Surrogate-model predictions

rhombohedral Zr<sub>3</sub>O(11-23) deposited on orthorhombic Y<sub>4</sub>C<sub>5</sub>(010) was studied in ML-predicted r²SCAN+rVV10, where its work of separation equals 3.5 J/m².
Fm-3m ScSe(100) on Fm-3m Cu(111) was studied in ML-predicted r²SCAN+rVV10, where its work of separation equals 1.57 J/m².
Within ML-predicted r²SCAN+rVV10, Cmcm ZrSi(111) on P-3m1 SrMg2As2(10-11) (remark: this method failed a lab check: work of separation) is found to have a work of separation of 1.01 J/m².
Within ML-predicted r²SCAN+rVV10, tetragonal Y<sub>2</sub>BiO<sub>2</sub>(001) deposited on hexagonal WC(10-10) is found to have a work of separation of 3.37 J/m².
tetragonal YB<sub>4</sub>(100) deposited on orthorhombic IrGe(011) was studied in ML-predicted r²SCAN+rVV10, where its work of separation equals 2.52 J/m².
R-3 Pd20Te7(11-20) on R-3m RbHoSe2(10-14) was studied in ML-predicted r²SCAN+rVV10 (remark: this method failed a lab check: work of separation), where its work of separation equals 0.91 J/m².
Mg(0001) on N-ended TaN(11−21) (ε-TaN structure) was studied in ML-predicted r²SCAN+rVV10 (remark: this method has passed no lab check, and failed one on pairs that react), where its work of separation equals 2.22 J/m².
tetragonal SrNb<sub>4</sub>O<sub>6</sub>(001) deposited on 2H delafossite AgAlO<sub>2</sub>(10-10) was studied in ML-predicted r²SCAN+rVV10 (remark: this method failed a lab check: work of separation), where its work of separation equals 1.14 J/m².
Within ML-predicted r²SCAN+rVV10, orthorhombic PtSi(011) deposited on trigonal SnSe<sub>2</sub>(0001) (remark: this method failed a lab check: work of separation) is found to have a work of separation of 0.91 J/m².
orthorhombic CaAg(001) deposited on hexagonal ScTe(10-13) was studied in ML-predicted r²SCAN+rVV10, where its work of separation equals 1.45 J/m².
C2/m Sr2Ru3O10(10-1) on F-43m ZnSe(100) was studied in ML-predicted r²SCAN+rVV10 (remark: this method failed a lab check: work of separation), where its work of separation equals 1.12 J/m².
Within ML-predicted r²SCAN+rVV10, rhombohedral Ba<sub>2</sub>PCl(10-14) deposited on cubic PbTe(100) is found to have a work of separation of 0.89 J/m².